ML-r2SCAN+U+rVV10 shifted to the HSE06 gap predicts that TiF3 [C2/m] has a refractive index at 589 nm of 1.59. ML-r2SCAN+SOC predicts that LaGaPo2 [R-3m] has a spin-splitting energy ΔE (VB) of 0.00 meV. ML-r2SCAN meta-GGA gives InNaSiF6 [P312, No. 149] a F_vib including zero-point energy at 600 K of -101 meV/atom. ML-r2SCAN+rVV10 predicts that the orthorhombic silicon disulfide (010)/orthorhombic Cu3AsS4(110) interface has an interface dipole of -0.27 eV. ML-r2SCAN meta-GGA predicts that InPdTi2 [P2_1/m, No. 11] has a largest principal value of ωp of 3.40 eV. ML-r2SCAN meta-GGA predicts that ZrHfMg2O6 [P4_2/n, No. 86] has a cohesive energy (E_coh) of 6.62 eV atom⁻¹. ML-r2SCAN meta-GGA gives La5RuAg4 [P4/mmm] a stiffness coefficient c66 of 17.8 GPa. ML-r2SCAN+rVV10 predicts that Ag3Y8Rb3S2 [P6_3/mmc, No. 194] has an interband ε2 at 1.5 eV of 13.8. ML-r2SCAN+rVV10 gives Li2KPSe4 [I-42m, No. 121] a net magnetization of 0.000 Bohr magnetons per atom. ML-r2SCAN meta-GGA gives HfSn4Si5 [P4/mmm, No. 123] a L* of 85.2. ML-r2SCAN+rVV10 predicts that RbK4I2Br3 [R3, No. 146] has a me* (∥ ab) of 0.39 m_0. ML-r2SCAN+rVV10 shifted to the HSE06 gap predicts that KLiGa2Cu2Sb2 [Pnnm] has a direct-transition absorption coefficient α(589 nm) of 38.3 per μm. ML-r2SCAN+rVV10 shifted to the HSE06 gap predicts that Nb6B24Mo3S2O26 [P2_1, No. 4] has a predicted absorption threshold measured from the band-gap energy of 0.169 eV. ML-r2SCAN meta-GGA predicts that V16CoSi7O56 [R-3, No. 148] has a ΣI_IR of 48618 km/mol. ML-r2SCAN meta-GGA gives RuNi4V [Cmmm, No. 65] a stiffness coefficient c44 of 152.0 GPa. ML-r2SCAN meta-GGA gives AlRh6FeB [P4/n, No. 85] a saturation magnetic polarisation Js of 0.241 T.